| crystal | space group | case | functional | remark | energy of formation of the defect with the Fermi energy at the gap centre, in the growth limit that favours it [eV] |
|---|---|---|---|---|---|
| Zn4OSe3 | Pmn21 | C on O's site | an ML model of the study of a defect (r2SCAN, against HSE06's band edges) | further charges may be stable | 3.61 |